glassy Si0.79La0.21O1.599N0.198
functional: an ML model of a learned potential
density: 3.3 g/cm³